Mo5TaS2 in P-4m2, no. 115 was studied in ML-DFT (r2SCAN), where its electrical resistivity at 300 K equals 37 μΩ cm.
Within ML-DFT (r2SCAN), Cd4CaTh in P6/mmm, no. 191 is found to have an electrical resistivity at 300 K of 32 μΩ cm.
Rh6CuIn5 in Cmmm was studied in ML-DFT (r2SCAN), where its electrical resistivity at 300 K equals 7 μΩ cm.
Within ML-PBEsol + SOC, Ga5ThLa3 in P3m1, no. 156 is found to have an electrical resistivity at 300 K of 119 μΩ cm.